# Values estimated by a neural network for real and hypothetical materials

| Crystal | Space group | Case | Method | Remark | Result |
|---|---|---|---|---|---|
| TaPd$_2$ on top of c-BN(110) | - | - | ML-r2SCAN | - | interfacial energy 3.8 J m-2 |
| Ca$_2$GeO$_4$ | Pnma | (100)-oriented surface | ML-r²SCAN+rVV10 | - | ionization energy 4.7 eV |
| ScFSe3 | Pnma | temperature: 300 | ML-r²SCAN+rVV10 | - | direction-averaged phonon thermal conductivity of the isotopically pure crystal at 300 K from the Boltzmann transport equation with r2SCAN 2.2 W/(m·K) |
| Ti(10$\bar{1}$0)/single-layer MoSe$_2$ | - | - | ML-r²SCAN+rVV10 | - | unrelaxed W$_{sep}$ 2.8 J m-2 |
| Au(111) deposited on Ta$_2$C(0001) | - | - | ML-r²SCAN+rVV10 | this method failed a lab check | work of separation 4.2 J m-2 |
| ScPd on β-Ga2O3(100) | - | - | ML-r²SCAN with HSE06 band edges | this method failed a lab check | barrier height Φ$_{Bn}$ 0.0 eV |
| strontium molybdenum oxide (SrMoO$_4$) | I4$_1$/a | migration of the Sr vacancy, ion charge: 2, path: the easiest | ML-HSE06 on a learned potential's paths | - | activation barrier for hopping 1.8 eV |
| Cd$_{0.125}$Zn$_{0.875}$Se/Ga$_{0.6875}$Al$_{0.3125}$As on a (001) Zn$_{0.875}$Cd$_{0.125}$Se substrate | - | - | ML-HSE06+SOC | this method failed a lab check | E$_c$(second layer) - E$_c$(first layer) 0.2 eV |
| Ti3IrO8 | Immm | neutral Ir vacancy, Ir-rich | ML-r2SCAN | - | ΔE$_f$ 3.9 eV |
| Os(0001) deposited on W$_2$C(101) | - | - | ML-r²SCAN+rVV10 | this method failed a lab check | work of separation 4.8 J m-2 |
| TlZr$_6$Si$_6$Te$_4$Se$_2$Cl | Cmcm | - | ML-r²SCAN+rVV10 | - | estimated energy band gap 0.0 eV |
| copper germanide (Cu$_4$Ge) | I4/m | - | ML-r²SCAN, quasi-harmonic to first order | - | r2SCAN-calculated average linear thermal expansivity at T = 300 K 18 10⁻⁶/K |